Q: What does ML-r²SCAN give for B1 Be2 Co3 (Cmmm, #65)?
A: The reflectance (450 nm) is 46.4 %.

Q: What does ML-HSE06 with spin–orbit coupling give for In0.25Al0.75As0.375Sb0.625/GaAsSb (Sb content 93.75%), pseudomorphic on InP(001)?
A: The estimated second layer's gap is 0.66 eV.

Q: What does ML-r²SCAN give for SrMg2Rh3 (P-3m1)?
A: The states at the Fermi level is 0.525 per eV per atom.

Q: What does ML-r²SCAN give for HfAl4IrPtRh4Au (Immm)?
A: The mean sound speed is 2.97 km/s.

Q: What does ML-r²SCAN give for C1 F7 K3 (P4/mbm, #127)?
A: The highest polar longitudinal frequency is 1123 cm-1.

Q: What does ML-HSE give for Mn3 Mo1 O6 (R-3, #148)?
A: The electronic polarisability is 16.5 Å³ per formula unit.

Q: What does ML-r²SCAN give for Sn2 Sr1 Zn2 (I4/mmm, #139)?
A: The transverse sound speed is 1.73 km/s.

Q: What does ML-r²SCAN+rVV10 and r²SCAN give for F4 S1 Se3 Tl4 (P-1, #2)?
A: The hole polaron mass is 2.18 m_e.